Predictions of a model fitted to DFT for real and hypothetical materials (not simulated directly):

ML-r2SCAN run on Si9Ge6N20 (Pnma), neutral point defect Vac_N, N-rich conditions finished: E_f = 3.09 eV
an ML model of the study of a defect (r2SCAN, against HSE06's band edges) run on YB3O6 (Pca21), interstitial H (remark: further charges may be stable) finished: defect formation energy at mid-gap under the most favorable growth conditions = 1.96 eV